Q: What does ML-r2SCAN give for amorphous Si54Mo42K4 oxide (remark: a learned potential made the glass)?
A: The total dielectric constant (electronic + ionic) is 6.6.

Q: What does ML-r2SCAN give for amorphous Nb64Ti20Zr16 oxide (remark: a learned potential made the glass)?
A: The total dielectric constant (electronic + ionic) is 25.

Task: estimate the ML-r2SCAN result for a-Hf0.81Al0.1W0.09O2.04 (remark: a learned potential made the glass).
Answer: total dielectric constant (electronic + ionic) 17

Task: estimate the ML-r2SCAN result for a-Zr0.58La0.24Ba0.15Ge0.03O1.73 (remark: a learned potential made the glass).
Answer: total dielectric constant (electronic + ionic) 21

Task: estimate the ML-r2SCAN result for amorphous Zr54Ti46 oxide (remark: a learned potential made the glass).
Answer: total dielectric constant (electronic + ionic) 26

Q: What does ML-r2SCAN give for a-La0.94Si0.06O1.53 (remark: a learned potential made the glass)?
A: The total dielectric constant (electronic + ionic) is 26.

Task: estimate the ML-r2SCAN result for amorphous Al68Ta21Ti11 oxide (remark: a learned potential made the glass).
Answer: total dielectric constant (electronic + ionic) 12

Task: estimate the ML-r2SCAN result for a-Te0.57Si0.31Hf0.12O2 (remark: a learned potential made the glass).
Answer: total dielectric constant (electronic + ionic) 13

Q: What does ML-r2SCAN give for amorphous Ga87N13 oxynitride with 25% N (remark: a learned potential made the glass)?
A: The total dielectric constant (electronic + ionic) is 12.

Task: estimate the ML-r2SCAN result for amorphous Si44Al28B28 oxide (remark: a learned potential made the glass).
Answer: total dielectric constant (electronic + ionic) 4.5

Task: estimate the ML-r2SCAN result for amorphous Al56In16Zr16Sn12 oxide (remark: a learned potential made the glass).
Answer: total dielectric constant (electronic + ionic) 13

Task: estimate the ML-r2SCAN result for amorphous Al34Si30Y24Hf12 oxynitride with 19% N (remark: a learned potential made the glass).
Answer: total dielectric constant (electronic + ionic) 12

Task: estimate the ML-r2SCAN result for amorphous Ta52Ti28Al15W5 oxide (remark: a learned potential made the glass).
Answer: total dielectric constant (electronic + ionic) 18

Task: estimate the ML-r2SCAN result for a-Ta0.82Bi0.18O2.32 (remark: a learned potential made the glass).
Answer: total dielectric constant (electronic + ionic) 21

Q: What does ML-r2SCAN give for a-Nb0.55In0.29Al0.09Si0.07O2.085 (remark: a learned potential made the glass)?
A: The total dielectric constant (electronic + ionic) is 17.

Task: estimate the ML-r2SCAN result for a-Ta0.7Ba0.17Si0.13O2.18 (remark: a learned potential made the glass).
Answer: total dielectric constant (electronic + ionic) 15